Estimates, from a fitted model

Columns: ML-estimated highest phonon frequency [cm-1]; ML-estimated volume per atom [Å³ per atom]; ML-estimated bulk modulus K [GPa]; ML-estimated enthalpy of formation from the elements [eV atom⁻¹]
HfTe2O8, 900 12.03 140 -1.8
NbAg(PSe3)2 [C2], 490 23.7 29 -0.39
Na2ZnGeI6, 210 37.4 14 -0.9
ZrTe4C5, 1500 23.5 20 0.21
SAs6, 330 22.9 27 -0.04
Hf0.56Zr0.44GeO4 [I41/amd], 900 11.46 220 -2.9
Al0.6In0.4Te, 350 29.8 25 -0.50
PtC2, 1300 11.32 180 0.34
Mn6In3As4P3, 330 19.66 58 -0.38
K3EuAs2O8 [P21/m], 910 15.76 51 -2.3
Zn2Ta1.5P0.5O7, 1100 12.33 140 -2.6
Dy2O2SiN2, 1000 13.49 150 -2.7
Ti3Cl11N2, 1000 26.6 11 -1.3
La2MgPbO6, 640 13.36 130 -2.9
Cu2CdTiS4, 420 20.1 70 -0.8
Mg2As1.46P0.54O7, 1100 11.53 110 -2.4
CaLu2Si3O10, 1100 12.38 140 -3.5
BaLa2CoO5 [I4/mcm], 690 15.29 110 -3.0
Al2Ge, 300 18.71 71 -0.06
Ti3SbN, 570 14.84 150 -1.1
Sr3FeN3, 760 19.11 70 -0.78
TbRuTaO, 480 15.78 180 -1.6
BaGeAs2, 270 28.1 45 -0.68
K0.3Rb0.7SeCN, 2000 24.9 13 -0.36